amorphous Al0.9Nd0.1O0.91N0.39 on InAs by ML-r2SCAN with hybrid band edges (remark: a learned potential made the glass; this method failed a lab check; 4f levels left out) => conduction band discontinuity ΔE_c (positive if higher in Al0.9Nd0.1O0.91N0.39) 3.11 eV
a-N0.6Ga0.4O2.1/GaN heterojunction by ML-r2SCAN with hybrid band edges (remark: a learned potential made the glass; this method failed a lab check) => conduction band discontinuity ΔE_c (positive if higher in N0.6Ga0.4O2.1) 2.32 eV
a-Hf0.5Ge0.5O1.45N0.36/4H-SiC heterojunction by ML-r2SCAN with hybrid band edges (remark: a learned potential made the glass; this method failed a lab check) => conduction band discontinuity ΔE_c (positive if higher in Hf0.5Ge0.5O1.45N0.36) 0.36 eV
a-Al0.7Sn0.3O1.2Nb0.3/GaN heterojunction by ML-r2SCAN with hybrid band edges (remark: a learned potential made the glass; this method failed a lab check) => conduction band discontinuity ΔE_c (positive if higher in Al0.7Sn0.3O1.2Nb0.3) 0.93 eV
a-SiO0.8N0.8/WSe2 monolayer heterojunction by ML-r2SCAN with hybrid band edges (remark: a learned potential made the glass; this method failed a lab check) => conduction band discontinuity ΔE_c (positive if higher in Si1O0.8N0.8) 1.75 eV
a-Mg0.8Ba0.2O/GaN heterojunction by ML-r2SCAN with hybrid band edges (remark: a learned potential made the glass; this method failed a lab check) => conduction band discontinuity ΔE_c (positive if higher in Mg0.8Ba0.2O1) 1.20 eV
a-Er0.5Be0.5O1.71N0.19/GaN heterojunction by ML-r2SCAN with hybrid band edges (remark: a learned potential made the glass; this method failed a lab check; 4f levels left out) => conduction band discontinuity ΔE_c (positive if higher in Er0.5Be0.5O1.71N0.19) 1.85 eV
a-Ga0.6Sm0.4O1.5/GaN heterojunction by ML-r2SCAN with hybrid band edges (remark: a learned potential made the glass; this method failed a lab check; 4f levels left out) => conduction band discontinuity ΔE_c (positive if higher in Ga0.6Sm0.4O1.5) 0.88 eV
a-Y0.9Al0.1O1.5/MoSe2 monolayer heterojunction by ML-r2SCAN with hybrid band edges (remark: a learned potential made the glass; this method failed a lab check) => conduction band discontinuity ΔE_c (positive if higher in Y0.9Al0.1O1.5) 3.03 eV
a-Sn0.7Si0.3O2/MoTe2 monolayer heterojunction by ML-r2SCAN with hybrid band edges (remark: a learned potential made the glass; this method failed a lab check) => conduction band discontinuity ΔE_c (positive if higher in Sn0.7Si0.3O2) -1.05 eV
amorphous Ge1O1.71N0.19 on monolayer WSe2 by ML-r2SCAN with hybrid band edges (remark: a learned potential made the glass; this method failed a lab check) => conduction band discontinuity ΔE_c (positive if higher in Ge1O1.71N0.19) -0.24 eV
a-Ho0.7Cu0.3O1.35/Si3Ge heterojunction by ML-r2SCAN with hybrid band edges (remark: a learned potential made the glass; this method failed a lab check; 4f levels left out) => conduction band discontinuity ΔE_c (positive if higher in Ho0.7Cu0.3O1.35) 1.41 eV
a-In0.5P0.5O1.22N0.52/GaN heterojunction by ML-r2SCAN with hybrid band edges (remark: a learned potential made the glass; this method failed a lab check) => conduction band discontinuity ΔE_c (positive if higher in In0.5P0.5O1.22N0.52) 0.58 eV
a-Ta0.9Hf0.1O2.45/InSb heterojunction by ML-r2SCAN with hybrid band edges (remark: a learned potential made the glass; this method failed a lab check) => conduction band discontinuity ΔE_c (positive if higher in Ta0.9Hf0.1O2.45) 2.40 eV
a-Si0.9Er0.1O1.67P0.19/GaN heterojunction by ML-r2SCAN with hybrid band edges (remark: a learned potential made the glass; this method failed a lab check; 4f levels left out) => conduction band discontinuity ΔE_c (positive if higher in Si0.9Er0.1O1.67P0.19) 3.96 eV
a-Al0.8Sc0.2O0.91N0.39/GaN heterojunction by ML-r2SCAN with hybrid band edges (remark: a learned potential made the glass; this method failed a lab check) => conduction band discontinuity ΔE_c (positive if higher in Al0.8Sc0.2O0.91N0.39) 1.85 eV
a-La0.9Y0.1O1.5/MoS2 monolayer heterojunction by ML-r2SCAN with hybrid band edges (remark: a learned potential made the glass; this method failed a lab check) => conduction band discontinuity ΔE_c (positive if higher in La0.9Y0.1O1.5) 3.73 eV
a-Y0.6B0.4O1.5/WS2 monolayer heterojunction by ML-r2SCAN with hybrid band edges (remark: a learned potential made the glass; this method failed a lab check) => conduction band discontinuity ΔE_c (positive if higher in Y0.6B0.4O1.5) 3.02 eV
amorphous Sn0.8Dy0.2O1.9 on 4H-SiC by ML-r2SCAN with hybrid band edges (remark: a learned potential made the glass; this method failed a lab check; 4f levels left out) => conduction band discontinuity ΔE_c (positive if higher in Sn0.8Dy0.2O1.9) -1.70 eV
a-Ta0.8Y0.2O2.3/GaN heterojunction by ML-r2SCAN with hybrid band edges (remark: a learned potential made the glass; this method failed a lab check) => conduction band discontinuity ΔE_c (positive if higher in Ta0.8Y0.2O2.3) 1.41 eV
a-Ti0.5Zr0.5O1.71N0.19/GaN heterojunction by ML-r2SCAN with hybrid band edges (remark: a learned potential made the glass; this method failed a lab check) => conduction band discontinuity ΔE_c (positive if higher in Ti0.5Zr0.5O1.71N0.19) 0.62 eV
a-Ba0.9B0.1O1.05/4H-SiC heterojunction by ML-r2SCAN with hybrid band edges (remark: a learned potential made the glass; this method failed a lab check) => conduction band discontinuity ΔE_c (positive if higher in Ba0.9B0.1O1.05) -0.43 eV
amorphous Al0.5Ge0.5O1.07N0.46 on GaN by ML-r2SCAN with hybrid band edges (remark: a learned potential made the glass; this method failed a lab check) => conduction band discontinuity ΔE_c (positive if higher in Al0.5Ge0.5O1.07N0.46) 1.38 eV
a-Ta0.7Sr0.3O2.05/GaN heterojunction by ML-r2SCAN with hybrid band edges (remark: a learned potential made the glass; this method failed a lab check) => conduction band discontinuity ΔE_c (positive if higher in Ta0.7Sr0.3O2.05) 1.72 eV
a-Be0.6Hf0.4O1.4/4H-SiC heterojunction by ML-r2SCAN with hybrid band edges (remark: a learned potential made the glass; this method failed a lab check) => conduction band discontinuity ΔE_c (positive if higher in Be0.6Hf0.4O1.4) 1.33 eV
amorphous Ge2Nb2O9 on GaN by ML-r2SCAN with hybrid band edges (remark: a learned potential made the glass; this method failed a lab check) => conduction band discontinuity ΔE_c (positive if higher in Ge2Nb2O9) 1.14 eV
a-Si0.7Mn0.3O2/WSe2 monolayer heterojunction by ML-r2SCAN with hybrid band edges (remark: a learned potential made the glass; this method failed a lab check) => conduction band discontinuity ΔE_c (positive if higher in Si0.7Mn0.3O2) 0.59 eV
a-Ta0.8Hf0.2O2.4/InP heterojunction by ML-r2SCAN with hybrid band edges (remark: a learned potential made the glass; this method failed a lab check) => conduction band discontinuity ΔE_c (positive if higher in Ta0.8Hf0.2O2.4) 1.97 eV
a-Mg0.6Al0.4O1.2/Si heterojunction by ML-r2SCAN with hybrid band edges (remark: a learned potential made the glass; this method failed a lab check) => conduction band discontinuity ΔE_c (positive if higher in Mg0.6Al0.4O1.2) 1.49 eV
amorphous ScGaO3 on InGaAs2 by ML-r2SCAN with hybrid band edges (remark: a learned potential made the glass; this method failed a lab check) => conduction band discontinuity ΔE_c (positive if higher in ScGaO3) 1.97 eV
amorphous Si0.6La0.4O1.8 on InAs by ML-r2SCAN with hybrid band edges (remark: a learned potential made the glass; this method failed a lab check) => conduction band discontinuity ΔE_c (positive if higher in Si0.6La0.4O1.8) 4.32 eV
amorphous Ho0.9Si0.1O1.13N0.28 on GaN by ML-r2SCAN with hybrid band edges (remark: a learned potential made the glass; this method failed a lab check; 4f levels left out) => conduction band discontinuity ΔE_c (positive if higher in Ho0.9Si0.1O1.13N0.28) 1.35 eV